Estimates, from a fitted model

ML-estimated microhardness [gigapascals]:
Zr0.41V0.59C is 29.2
ScH<sub>1.316</sub>Pd<sub>0.564</sub> is 5.5
Hf<sub>0.6</sub>Zr<sub>0.4</sub>B<sub>2</sub> is 19.4
Hf<sub>0.6</sub>Nb<sub>0.4</sub>B<sub>2</sub> is 19.5
Ni<sub>2</sub>Pb is 3.22
ScRh<sub>3</sub>B<sub>0.61</sub>C<sub>0.39</sub> is 8.7
NbSe<sub>1.5</sub>Te<sub>0.5</sub> is 2.80
Zr<sub>4</sub>InN<sub>3</sub> is 3.09
MnHg<sub>3</sub> is 0.83
Gd<sub>3</sub>Br<sub>2</sub>Cl is 1.92
LiCrCo is 2.89
Mn2.2Ge1.8 is 6.2
Gd<sub>2.985</sub>Nd<sub>0.015</sub>Sc<sub>1.99</sub>Cr<sub>0.01</sub>Ga<sub>3</sub>O<sub>12</sub> is 11.7
Ta0.9Re0.1 is 4.19
Ba<sub>1.75</sub>Sr<sub>0.25</sub>B<sub>4</sub>H<sub>2</sub>O<sub>9</sub> is 4.35
KGeCo is 2.76
TbZr4 is 1.43
Nb3Re2C is 10.2
Zr<sub>3</sub>Ni<sub>4</sub>Bi<sub>4</sub> (I-42m) is 4.91
Gd3Fe5S12 is 2.53
In<sub>0.08</sub>Cd<sub>0.92</sub> is 0.86
Na<sub>0.9</sub>K<sub>0.1</sub>AgO is 1.96
Al0.64Sn0.16Co6.32W0.88 is 5.3
Dy<sub>5</sub>Ga<sub>2.1</sub>Sn<sub>0.9</sub> is 3.35
CsP<sub>2</sub> is 1.73
Cr7B3 is 15.1